Read every value below as a machine-learned estimate of what the stated method would give, not as a calculation or measurement. Some random noise has been added.

Density functional theory with ML-HSE06 puts the binding energy (positive if they attract) (between neutral defects) for the Sb-Br pair (SbP–BrP) in 3C-GaP at 0.0 eV.
Within ML-r2SCAN, the segregation energy per dopant atom for an interface between TiPt₃ and Si(001) containing an extra Fe atom between lattice sites (remark: an idealized interface) comes to -1.5 eV.
If ML-r2SCAN is used for one F atom in an interstitial position at the buried interface of Cr₃Si-covered Si(001) (remark: an idealized interface), the resulting interfacial segregation energy (energy at the preferred interface site, taking the semiconductor interior as zero) is about -1.5 eV.
In the case of a fluorine–palladium defect pair (F_i–Pd_Si) in alpha-quartz SiO2 (P3221), the association energy (positive if bound) for neutral pair from neutral constituents from ML-HSE06 is 2.59 eV.
System: an extra vanadium atom between lattice sites at the junction of VGe₂ and Si(110) (remark: an idealized interface); functional: ML-r2SCAN; solute segregation energy (energy with the dopant at its preferred interface site less that with it in the semiconductor): about -2.3 eV.
Here the complex binding energy for neutral defects (positive = bound) for a complex of lithium in an interstitial position and tantalum in an interstitial position (Liᵢ–Taᵢ) in Si (silicon) is given by ML-HSE06 as 0.7 eV.
The ML-HSE06 functional places the binding energy (neutral pair from neutral constituents, positive if bound) for B on Ti's site next to interstitial Mn in rutile TiO2 (P42/mnm) at about 3.4 eV.
For the relaxed film-substrate work of separation of the Sn(100)/B-terminated HfB₂(0001) (aluminium diboride type) interface with 6.9 O atoms per square nanometre (remark: not checked against measurements), ML-r2SCAN yields 0.8 J m-2.
For As on O's site next to F on O's site in theta-Al2O3 (C2/m), the binding energy of the complex for neutral defects (> 0 is attractive) expected from ML-HSE06 is 2.9 eV.
We report the ML-HSE06 pair stabilization energy (energy saved by combining two neutral defects into a neutral complex) for a defect pair in 1L-MoS₂ with the Be-on-Mo substitution next to an extra W atom on the monolayer as 4.8 eV.
The segregation energy per dopant atom obtained with ML-r2SCAN for substitutional Ge on the Si site at the interface of Ti₂AlN on Si(001) (remark: an idealized interface) is -0.34 eV.
ML-r2SCAN work of separation after relaxation for CuPd(110) in contact with PtCoO₂(011̄2) (delafossite type) across an interface containing 7.7 N atoms per square nanometre (remark: not checked against measurements): 0.1 J m-2.
The impurity-modified work of separation for the Pd(111)/La₂O₃(0001) (A-type sesquioxide type) stack with Mg at 3.7 atoms per nm² between the layers (remark: not checked against measurements), according to ML-r2SCAN, is about 1.2 J m-2.
The table lists the ML-r2SCAN+rVV10 interfacial work of separation (both surfaces relaxed, impurity retained by the one that binds it more strongly) for GeO₂(110) (rutile structure) covered first with 1/4 ML of Mg and then with Cr(110) (remark: this method failed a lab check: a work of adhesion's change between two substrates) as 2.0 J m-2.
For Ir(001)/Y₂O₃(110) (bixbyite type) with a sheet density of 1.4e15 Cl atoms per cm² between film and substrate (remark: this method failed a lab check: a work of adhesion's change between two substrates), ML-r2SCAN+rVV10 gives the relaxed adhesion energy (work per area to split the interface, minimized over which surface keeps the impurity) as 1.3 J m-2.
Based on ML-HSE06, the stepwise interstitial binding energy for a dopant-vacancy complex of composition PV in elemental silicon with interstitial B attached (remark: all defects neutral) is estimated at 6.5 eV.
As for a single Cr interstitial held at the Ga2V cluster in diamond cubic Si (Fd-3m), the interstitial trapping energy (energy before capture minus energy after, neutral charge states throughout) with ML-HSE06 comes out at 2.2 eV.
The work of separation (relaxed separated slabs minus the joined interface, per unit area, with the impurity on its preferred side) for YF₃(111) (β-YF3 type) covered first with Cl impurities at 4.2e14 cm⁻² and then with Pb(111) (remark: not checked against measurements), according to ML-r2SCAN, is 0.5 J m-2.
